crystal, symmetry, case, method, remark, result
Ir2Sr13, "P-1, no. 2", -, ML-DFT (r2SCAN), -, shear modulus 7.9 GPa
"crystalline Os3Al/amorphous Al2O3, interfacial oxygen 2 nm⁻²", -, -, ML-DFT (r2SCAN), a learned potential made the glass; this method failed a lab check, effective work function 4.84 eV
ordered GeTe0.5Se0.5, "R3m, no. 160", -, ML-DFT (r2SCAN), -, hole mass 0.34 m_e
single-layer GaS supported on TiSe2, -, -, ML-r2SCAN+rVV10, -, unrelaxed work of separation 0.25 J/m²
CaHf2MgN4, "R-3m, no. 166", -, "ML-r2SCAN, averaged at 300 K, over all directions", -, mean hole mass 0.76 mₑ
InP(110) with a Ru2P overlayer, -, -, ML-DFT (r2SCAN), -, interface energy 0.75 J/m²
BaMgSe6Sn2, "C2/c, no. 15", "interstitial tin diffusion, ion charge: 2, path: the easiest", ML-r2SCAN+rVV10 on a learned potential's paths, -, migration barrier 0.58 eV
Ge(111) with a Co2B overlayer, -, -, ML-r2SCAN with HSE06 band edges, this method failed a lab check, electron barrier 0.61 eV
Ca2La2O5, "P2_1/m, no. 11", -, ML-r2SCAN+U, -, formation energy -3.45 eV/atom
SrSm2O4 (strontium samarium oxide), "I23, no. 197", -, ML-r2SCANh, -, static dielectric constant 19.1
Ca4Al5GaFe3Ru2, P-4m2, -, ML-DFT (r2SCAN), -, plasma frequency 2.14 eV
single-layer PdSe2 supported on Os(0001), -, -, ML-r2SCAN+rVV10 with HSE06 band edges, this method failed a lab check, electron barrier 1.10 eV
Cu4CrSe4, I-42m, -, ML-DFT (r2SCAN), -, formation energy -0.29 eV/atom
BiSiSe3, P21/m, -, ML-hybrid DFT (HSE06), -, predicted band gap 0.26 eV
AmBaKO6W, "F-43m, no. 216", -, ML-DFT (r2SCAN), -, mean lattice thermal conductivity with one isotope of each element at 300 K by the Boltzmann equation in r2SCAN 2.29 W/(m K)
amorphous Al76Sb24 oxide, -, -, ML-r2SCAN+rVV10, a learned potential made the glass, formation energy -2.73 eV/atom
AuSiSn, P-1, -, ML-hybrid DFT (HSE06), -, predicted band gap 0.00 eV
AgInGa5, P4/mmm, (001) surface, ML-RPBE, -, adsorption energy of N by RPBE 0.86 eV
C14H10MgN2O8, "P-1, no. 2", -, ML-r2SCAN+rVV10, -, predicted band gap 2.76 eV
amorphous Zr43Sn37Ga20 oxide, -, -, ML-r2SCAN+rVV10, a learned potential made the glass, density 5.85 g/cm³
Ba2S5Y2, "P2/m, no. 10", "neutral vacancy on the sulfur sublattice, S-rich limit", ML-r2SCAN+rVV10, -, formation energy 4.47 eV
Cu2FeO7Rh3, "P6_3/mmc, no. 194", -, ML-r2SCAN+U, -, shear modulus 53 GPa
amorphous Hf37Ni30Ba21Nb12 oxide, -, -, ML-r2SCAN+rVV10, a learned potential made the glass, formation energy -3.08 eV/atom
Mg17Sr2(10-12) surface, "P6_3/mmc, no. 194", -, ML-DFT (r2SCAN), -, surface energy 0.74 J/m2